Estimates for ideal, clean interfaces

{"compound": "I4/mmm Ba2SnO4(001) on Cmc21 BaZnF4(010)", "method": "surrogate r2SCAN+rVV10", "W_sep [J/m2]": 0.68}
{"compound": "Fm-3m LiF(100) on Pnma SrZrO3(001)", "method": "surrogate r2SCAN+rVV10", "W_sep [J/m2]": 0.59}
{"compound": "I41/a CaWO4(001) on Pbcn Rh2O3(100)", "method": "surrogate r2SCAN+rVV10", "W_sep [J/m2]": 1.96}
{"compound": "Pm-3m VRh3(100) on Fm-3m Mg2Ge(111)", "method": "surrogate r2SCAN+rVV10", "remark": "this method failed a lab check: work of separation", "W_sep [J/m2]": 2.65}
{"compound": "OsAl2(001) [I4/mmm]/TmOI(001) [P4/nmm] stack", "method": "surrogate r2SCAN+rVV10", "W_sep [J/m2]": 0.48}
{"compound": "YbSi2(11-20) [P6/mmm]/Nb(100) [Im-3m] stack", "method": "surrogate r2SCAN+rVV10", "W_sep [J/m2]": 3.72}
{"compound": "Fm-3m PrH2(111) on P63/mmc TiSe(10-10)", "method": "surrogate r2SCAN+rVV10", "W_sep [J/m2]": 1.1}
{"compound": "Pt(110) [Fm-3m]/MoO2(100) [P2_1/c] stack", "method": "surrogate r2SCAN+rVV10", "W_sep [J/m2]": 2.17}